Machine-learning estimates, not calculations

Ti3InN(100)/t-ZrO2(001) junction
functional: estimated r²SCAN+rVV10
remark: this method failed a lab check: work of separation
work of separation: 2.04 J/m²

Pd(111)/BeTe(100) junction
functional: estimated r²SCAN+rVV10
remark: this method failed a lab check: work of separation
work of separation: 2.09 J/m²

Ti4O5(101)/NiSb(10-10) junction
functional: estimated r²SCAN+rVV10
work of separation: 2.43 J/m²

BeO(10-10)/rhombohedral MoS2(0001) junction
functional: estimated r²SCAN+rVV10
work of separation: 0.38 J/m²

Fm-3m BaSe(100) on Ia-3 Lu2O3(100)
functional: estimated r²SCAN+rVV10
work of separation: 1.09 J/m²

RbIO3(11-20)/NaF(100) junction
functional: estimated r²SCAN+rVV10
work of separation: 0.34 J/m²

Sc2O2S(0001)/SrO(100) junction
functional: estimated r²SCAN+rVV10
work of separation: 0.66 J/m²

PbI2(0001)/TlErS2(0001) junction
functional: estimated r²SCAN+rVV10
work of separation: 0.18 J/m²